{"compound": "Np₂PdRbS₄", "space_group": "Cmcm, no. 63", "method": "ML-HSE06 hybrid DFT", "estimated band gap [eV]": 0.00}
{"compound": "amorphous In47Al39Ta8Sr6 oxide", "method": "an ML model of a learned potential", "density [g/cm³]": 4.60}
{"compound": "CuAlON", "space_group": "Pca21", "system": "(320) surface", "method": "ML-r2SCAN+rVV10", "ionization energy [eV]": 5.27}
{"compound": "amorphous Sc₀.₈Y₀.₂O₁.₅/GaN interface", "method": "ML-r2SCAN with hybrid band edges", "remark": "a learned potential made the glass; this method failed a lab check", "electron barrier [eV]": 1.63}
{"compound": "Sc₃Sb₂Te", "space_group": "P6₃/mmc, no. 194", "method": "ML-r2SCAN+rVV10", "estimated band gap [eV]": 0.00}
{"compound": "Hf4PdGe4", "space_group": "Pnma", "system": "(100) surface", "method": "ML-r2SCAN meta-GGA", "work function [eV]": 4.11}
{"compound": "W₃S₄Se₂", "space_group": "P3m1, no. 156", "method": "ML-r2SCAN+rVV10", "hole mass [m_e]": 0.91}
{"compound": "Y5MgRu4", "space_group": "P4/mmm", "method": "ML-r2SCAN meta-GGA", "bulk modulus [GPa]": 85}